Properties predicted by machine learning for real and hypothetical materials (not calculations):

| Formula | Space group | Case | Functional | Remark | Result |
|---|---|---|---|---|---|
| rhombohedral PtS3Sn | #148 | - | ML-HSE06 | - | high-frequency dielectric constant ε_∞ 11.3 |
| tetragonal DyGe2Sc2 | #139 | - | ML-r2SCAN | - | free-carrier plasma frequency 2.70 eV |
| Ni3Hf/amorphous HfO2 interface | - | - | ML-r2SCAN | a learned potential made the glass | unrelaxed interfacial separation energy per unit area 2.79 J m⁻² |
| orthorhombic KNa2O15Si6Y | #74 | Dy_Na defect | ML-DD-RSH-CAM | further charges may be stable; 4f levels left out | E(0/+1) - E_VBM 8.07 eV |
| Pca21 ZrO2 (210) with a P-3m1 Sb2Te (0001) overlayer | - | - | ML-r2SCAN+rVV10 | this method failed a lab check | work per unit area to separate the interface into two free surfaces 0.47 J m⁻² |
| tetragonal Cu9Se8Sn3Te4 | #121 | - | ML-PBEsol+SOC | - | bulk resistivity at room temperature 59 uOhm cm |
| Rh(001) on LaPO4(001) (monazite structure) | - | - | ML-r2SCAN+rVV10 with HSE06 band edges | - | φ_Bn 3.69 eV |
| CuSe2 on BAs(001) | - | - | ML-r2SCAN with HSE06 band edges | this method failed a lab check | φ_Bn 1.18 eV |
| InSb | F-43m | Mg on In's site | ML-r2SCAN+rVV10 with HSE06 band edges | further charges may be stable | E(-1/0) - E_VBM 0.03 eV |
| Cs2IF7 | C2/c | (102) surface | ML-r2SCAN+D4 | - | IP 6.91 eV |
| amorphous As30Ge29Te41 | - | - | ML-r2SCAN with HSE06's shift | a learned potential made the glass; this method failed a lab check | predicted band gap energy by the Tauc method 0.56 eV |
| monolayer PtS2 on TiS2 | - | - | ML-r2SCAN+rVV10 | - | unrelaxed separation energy per unit area 0.26 J m⁻² |
| CdSnP2 | I-42d | Ca on Cd's site | ML-HSE06 | further charges may be stable | E(0/+1) - E_VBM 0.01 eV |
| Lu2Er3Te7 | C2/m | - | ML-PBEsol | - | ΔE_f -1.33 eV atom⁻¹ |
| a-(La2O3)0.388(Al2O3)0.264(SiO2)0.347 | - | - | ML-r2SCAN | a learned potential made the glass | energy of formation -3.41 eV atom⁻¹ |
| monoclinic AsB2KO6 | #9 | - | ML-r2SCAN | - | high-frequency dielectric constant ε_∞ 2.53 |
| tetragonal As2MgNi4 | #136 | - | ML-r2SCAN | - | ΔE_f -0.34 eV atom⁻¹ |
| cubic Ba2BiCuO6 | #225 | - | ML-r2SCAN+U | - | predicted band gap 0.00 eV |
| trigonal Ca2Na14O9 | #147 | Na_i defect | ML-r2SCAN with HSE06 band edges | further charges may be stable | E(0/+1) - E_VBM 3.54 eV |
| BeSnB9H3O18 | P21 | - | ML-r2SCAN | - | high-frequency dielectric constant ε_∞ 2.69 |
| NaLi4Nd2VO10 | P1 | - | ML-r2SCAN and HSE06 | - | static dielectric constant 12.5 |
| (0 0 1)-oriented monoclinic Al2Mo2O13Pb2W surface | #14 | - | ML-r2SCAN | - | IP 6.28 eV |
| BaCa3Ge2 | Pmc21 | - | ML-r2SCAN | - | static dielectric constant 27.2 |
| trigonal AgF6NaTi | #163 | - | ML-r2SCAN | - | electronic dielectric permittivity ε_el (r2SCAN meta-GGA) 2.47 |
| monoclinic AsBiLi3NaO7Pt | #4 | - | ML-r2SCAN | - | m_e* 0.95 m0 |
| orthorhombic F5GaGe | #71 | - | ML-r2SCAN | without LO-TO splitting | highest Γ-point phonon frequency 567 cm-1 |
| (1 1 0)-oriented tetragonal BeCu2GeS4 surface | #82 | - | ML-r2SCAN | - | surface energy 0.69 J m⁻² |
| Ti2Pd3 deposited on SiGe (110) | - | - | ML-r2SCAN with HSE06 band edges | this method failed a lab check | φ_Bn 0.68 eV |
| a-(Al2O3)0.333(MgO)0.667 | - | - | ML-HSE06 | a learned potential made the glass | predicted gap with tail states 4.71 eV |
| junction between Ga0.875Al0.125Sb and In0.25Ga0.75As0.3125Sb0.6875 grown on InP(001) | - | - | ML-HSE06+SOC | this method failed a lab check | barrier height for electrons going from the first layer to the second layer -0.42 eV |
| a-Si36Te9Se55 (at.%) | - | - | ML-HSE06 | a learned potential made the glass | predicted band gap excluding tail states 2.71 eV |
| TaZn2 | Cmmm | (111) surface | ML-r2SCAN | - | surface energy 2.03 J m⁻² |